Q: What does ML-r2SCAN give for Sc2ZrRu in Imm2, orthorhombic?
A: The plasma frequency is 3.65 eV.

Task: estimate the ML-r2SCAN result for Au2InSn3 in Ibam.
Answer: plasma energy in r2SCAN 5.44 eV

Task: estimate the ML-r2SCAN result for La4Sc4Ga5SiO4 in I-4m2, tetragonal.
Answer: plasma frequency 2.17 eV

Q: What does ML-r2SCAN give for Ca2YHfP4 in P2/m, monoclinic?
A: The plasma frequency is 2.97 eV.

Task: estimate the ML-r2SCAN result for Sc3Ti2Ir3 in P63/mcm, hexagonal.
Answer: plasma frequency 2.27 eV

Task: estimate the ML-r2SCAN result for LaHfCu2Ga2 in I-42m, tetragonal.
Answer: plasma frequency 3.09 eV

Q: What does ML-r2SCAN give for RhAuPdSn in Pmmm, orthorhombic?
A: The plasma frequency is 2.76 eV.

Q: What does ML-r2SCAN give for Mg2Cu5P in C2/m, monoclinic?
A: The plasma frequency is 5.02 eV.

Q: What does ML-r2SCAN give for Ba2NiSn3 in Fmmm, orthorhombic?
A: The plasma frequency is 2.37 eV.

Q: What does ML-r2SCAN give for Pd12Au3Al in P4/mmm, tetragonal?
A: The plasma frequency is 4.98 eV.

Q: What does ML-r2SCAN give for Mn5Zn10P3 in Immm, orthorhombic?
A: The plasma frequency is 2.52 eV.

Q: What does ML-r2SCAN give for Hf4Ru3Ga in P4/mmm, tetragonal?
A: The plasma frequency is 3.09 eV.

Task: estimate the ML-r2SCAN result for CrMnHf2 in Amm2, orthorhombic.
Answer: plasma frequency 2.46 eV

Q: What does ML-r2SCAN give for Hf6Ta6Cu2SiGe in Pm-3, cubic?
A: The plasma frequency is 3.01 eV.

Q: What does ML-r2SCAN give for Zr6Si2Ni2Sn3 in P-4m2?
A: The plasma frequency is 2.13 eV.

Task: estimate the ML-r2SCAN+rVV10 result for VCu4P2Se8 in Cmmm, orthorhombic.
Answer: plasma frequency 1.11 eV

Task: estimate the ML-r2SCAN result for ScWRh6 in Fm-3m, cubic.
Answer: plasma frequency 5.86 eV

Task: estimate the ML-r2SCAN result for Mg12RhGe3 in R-3, rhombohedral.
Answer: plasma frequency 3.26 eV

Q: What does ML-r2SCAN give for Y5InZn in P4/mmm, tetragonal?
A: The plasma frequency is 2.17 eV.

Q: What does ML-r2SCAN, from the Fermi surface give for FeRu2Al3 in P4/mmm, tetragonal?
A: The mean plasma frequency is 4.06 eV.

Task: estimate the ML-r2SCAN result for Sr5La8Si7BiSb in I4/mcm, tetragonal.
Answer: plasma frequency 0.90 eV

Q: What does ML-r2SCAN give for Hf2NiCu3La2 in P3m1, trigonal?
A: The plasma frequency is 3.10 eV.

Q: What does ML-r2SCAN give for La2Rh4AlAs3 in C2/m, monoclinic?
A: The plasma frequency is 2.97 eV.

Task: estimate the ML-r2SCAN result for LaFePdSb2 in P21/m, monoclinic.
Answer: plasma frequency 2.44 eV